formula & space group & functional & transverse wave speed cT [km s⁻¹] \\
\hline
Hf2Ni2Cu3 & C2/m & ML-r2SCAN & 2.32 \\
Ca2MnAuN & P4/mmm & ML-r2SCAN & 2.82 \\
HfAl8Ni5 & Imm2 & ML-r2SCAN & 3.76 \\
CrZrPtCu & F-43m & ML-r2SCAN & 2.15 \\
Ba4SrGaAl5 & P-6m2 & ML-r2SCAN & 2.07 \\
AgMo3 & Immm & ML-r2SCAN & 2.84 \\
Mg5Al2IrPt3 & C2/m & ML-r2SCAN & 2.43 \\
ScZn2Te3 & Imm2 & ML-r2SCAN+rVV10 & 1.63 \\
GaAgH4Pt4 & I4/mmm & ML-r2SCAN & 1.72 \\
Ti3RhCu2 & P4/mmm & ML-r2SCAN & 2.66 \\
LaMgPd2Au4 & Amm2 & ML-r2SCAN & 1.53 \\
Cu3Cr8SnO16 & R3m & ML-r2SCAN & 3.41 \\
MgNiGe2N4 & P-3m1 & ML-r2SCAN & 4.41 \\
CoGeS3 & P-4 & ML-r2SCAN+rVV10 & 2.49 \\
Ba8N4As & F-43m & ML-r2SCAN & 1.176 \\
Ti2TaN2 & C2/c & ML-r2SCAN & 3.93 \\
Y8SnSb3Se4 & R-3m & ML-r2SCAN+rVV10 & 2.75 \\
Y3InC & Cmcm & ML-r2SCAN & 2.94 \\
Ba5Te8 & C2/m & ML-r2SCAN+rVV10 & 1.47 \\
CBi2 & P-3 & ML-r2SCAN & 1.29 \\
Zr4InHfC2 & P-6m2 & ML-r2SCAN & 3.34 \\
CaMgCo2Cu2 & Imm2 & ML-r2SCAN & 2.71 \\
Ca2Pt3Si & R-3m & ML-r2SCAN & 2.27 \\
VCrRh & Cmm2 & ML-r2SCAN & 3.22 \\